Q: What does ML-r2SCAN+U give for Tl2V3ZnRe3O16 in P2_1?
A: The bulk modulus is 52 GPa.

Q: What does ML-r2SCAN with HSE06 band edges give for a Mg2Y contact to Si(100) (remark: this method failed a lab check)?
A: The electron barrier is 0.12 eV.

Q: What does ML-r2SCAN+rVV10 give for amorphous Al59Ni41 oxide (remark: a learned potential made the glass)?
A: The formation energy is -2.69 eV/atom.

Q: What does ML-r2SCAN+rVV10 give for the Pd(100)–ML WSSe (Se side down) interface?
A: The unrelaxed work of separation is 1.32 J/m².

Q: What does ML-HSE06 give for AgScP2Se6 in P-31c?
A: The electronic permittivity is 6.92.

Task: estimate the ML-r2SCAN+rVV10 result for a film of orthorhombic SrSn(010) on orthorhombic Sb2Se3(100) (remark: this method failed a lab check).
Answer: work of separation 0.83 J/m²

Task: estimate the ML-r2SCAN+rVV10 result for amorphous As51P4Te45 (remark: a learned potential made the glass).
Answer: density 5.24 g/cm³

Q: What does an ML model of the study of a defect (r2SCAN, against HSE06's band edges) give for F at an interstitial site (F_i) in polar orthorhombic zirconia (remark: further charges may be stable)?
A: The defect's formation energy in mid-gap, under the growth that favours it is 1.18 eV.

Q: What does ML-r2SCAN give for SrGeH6 in R-3m?
A: The mean electron effective mass is 0.32 electron masses.

Task: estimate the ML-r2SCAN result for Ba6N3Br2F in P-3m1 (calculated at 300 K).
Answer: isotopically pure lattice thermal conductivity 1.12 W/(m K)

Task: estimate the ML-r2SCAN with HSE06 band edges result for a Ge antisite on the Mg site (Ge_Mg) in γ-magnesium orthogermanate (at the chemical potential limit most favorable to the defect) (remark: further charges may be stable).
Answer: formation energy with Fermi level in mid gap 0.16 eV

Q: What does ML-r2SCAN+U+rVV10 give for K2CoBr4Cl2 in C2/m?
A: The formation energy is -1.14 eV per atom.

Q: What does ML-r2SCAN+rVV10 with HSE06 band edges give for wurtz-stannite Cu2MgSiS4(010) on top of kesterite Cu2ZnSnS4(001), lattice match 2?
A: The valence offset (film less substrate) is -0.70 eV.

Q: What does ML-HSE06 give for substitutional As on the Se site (As_Se) in Zn2SeS in P-4m2 (remark: further charges may be stable)?
A: The transition level above valence band (0/-1) is 0.80 eV.

Task: estimate the ML-r2SCAN result for MgCu5 in Cmmm.
Answer: resistivity at 300 K 2.97 μΩ cm

Q: What does ML-r2SCAN+D4 give for the (010) surface plane of Hg2TeCl3 in P2_1/c?
A: The surface energy is 0.19 J/m².

Task: estimate the ML-r2SCAN+U result for NiPdO2 in Pmmm.
Answer: plasma frequency 2.06 eV

Task: estimate the ML-r2SCAN+rVV10 with HSE06 band edges result for rhombohedral Bi2Te3(0001) on top of cubic Ge(100).
Answer: valence offset (film less substrate) -0.83 eV

Q: What does ML-r2SCAN+rVV10 give for a film of cubic ZnS(110) on tetragonal BiOBr(001) (remark: this method failed a lab check)?
A: The work of separation is 0.23 J/m².

Q: What does ML-GW (G0W0@HSE06) give for the Hf-Os-Ir-Ga compound HfOsIrGa in F-43m?
A: The estimated band gap is 0.32 eV.

Q: What does ML-r2SCAN with HSE06 band edges give for a Cr3Si contact to 3C-SiC(100) (remark: this method failed a lab check)?
A: The electron barrier is 0.39 eV.

Task: estimate the ML-r2SCAN result for Ce4Zn3CdP4N4 in I2_12_12_1.
Answer: mean electron effective mass 14.5 electron masses

Task: estimate the ML-r2SCAN result for 72.6GeO2·27.4Ta2O5 glass (remark: a learned potential made the glass).
Answer: estimated gap with tail states 3.85 eV

Task: estimate the ML-r2SCAN result for the (0001) surface plane of magnesium titanium nitride (MgTiN2) in R-3m.
Answer: ionization potential 3.21 eV